Estimates from a network trained on simulations for possibly hypothetical materials:

[ML-HSE06] tetragonal AgMg2AlSe4 (silver magnesium aluminum selenide) (I-42m), point defect Li_Mg (remark: further charges may be stable): E(0/-1) - E_VBM = 0.4 eV
[ML-HSE06] tetragonal Nd4Na5Si4O16F (I-4), point defect O_F (remark: further charges may be stable; 4f levels left out): E(0/-1) - E_VBM = 1.9 eV
[ML-r2SCAN with HSE06 band edges] K13Pr2Zn2AgSe8S4 (P-1), K vacancy (remark: further charges may be stable; 4f levels left out): E(0/-1) - E_VBM = 0.8 eV
[ML-DD-RSH-CAM] orthorhombic copper zinc silicon selenide (Pmn21), point defect N_Se (remark: further charges may be stable): E(0/-1) - E_VBM = 0.9 eV
[ML-r2SCAN+rVV10 with HSE06 band edges] monoclinic Tl2HfSe3 (thallium hafnium selenide) (P21/m), point defect Mn_Se (remark: further charges may be stable): E(0/-1) - E_VBM = 0.5 eV
[ML-r2SCAN+rVV10 with HSE06 band edges] orthorhombic AlAgTeSe (I212121), point defect Sn_Te (remark: further charges may be stable): E(0/-1) - E_VBM = 1.2 eV
[ML-r2SCAN with HSE06 band edges] triclinic BiCuW2O8 (bismuth copper tungsten oxide) (P-1), point defect H_i (remark: further charges may be stable): E(0/-1) - E_VBM = 2.0 eV
[ML-r2SCAN with HSE06 band edges] rhombohedral PZT 50/50 (R3m), point defect Nb_Zr (remark: further charges may be stable): E(0/-1) - E_VBM = 3.4 eV
[ML-r2SCAN+rVV10 with HSE06 band edges] monoclinic Ge4TeSe2S (Pm), point defect Sb_Se (remark: further charges may be stable): E(0/-1) - E_VBM = 0.0 eV
[ML-DD-RSH-CAM] orthorhombic Ca3La2O6 (Pnnm), point defect Li_Ca (remark: further charges may be stable): E(0/-1) - E_VBM = 1.8 eV
[ML-r2SCAN+rVV10 with HSE06 band edges] triclinic VTl2Mg2Sb2S7 (P-1), point defect v_Sb (remark: further charges may be stable): E(0/-1) - E_VBM = 0.5 eV
[ML-HSE06] triclinic C12H10CuN12 (P-1), point defect V_Cu (remark: further charges may be stable): E(0/-1) - E_VBM = 2.1 eV
[ML-r2SCAN with HSE06 band edges] Rb2PtS2 (Immm), S on Rb's site (remark: further charges may be stable): E(0/-1) - E_VBM = 1.0 eV
[ML-HSE06] orthorhombic GaSeCl (Pnnm), point defect Se_Ga (remark: further charges may be stable): E(0/-1) - E_VBM = 1.9 eV
[ML-r2SCAN with HSE06 band edges] monoclinic GeIrSe (P21), point defect As_Se (remark: further charges may be stable): E(0/-1) - E_VBM = 0.0 eV
[ML-r2SCAN+rVV10 with HSE06 band edges] Ga2SbAs (I-42d), O on Sb's site (remark: further charges may be stable): E(0/-1) - E_VBM = 0.5 eV